Estimates from a network trained on simulations for possibly hypothetical materials (not calculations).

[ML-r²SCAN+rVV10] Ir(100)/GeSe monolayer junction: unrelaxed work of adhesion = 3.39 J m-2